Estimated by a model fitted to DFT

Pm-3n V3Sb(100) on Pnma LaInO3(100)
functional: ML-predicted r²SCAN+rVV10
remark: this method failed a lab check: work of separation
ideal work of separation (W_sep): 2.38 J/m²

Ca₃SnO(100)/SiO₂(001) [P4₁2₁2] interface
functional: ML-predicted r²SCAN+rVV10
ideal work of separation (W_sep): 1.85 J/m²

Pm-3m VRh3(100) on R-3m NaInS2(10-14)
functional: ML-predicted r²SCAN+rVV10
remark: this method failed a lab check: work of separation
ideal work of separation (W_sep): 2.22 J/m²

Hf(0001)/Cu₃Au(111) interface
functional: ML-predicted r²SCAN+rVV10
ideal work of separation (W_sep): 3.92 J/m²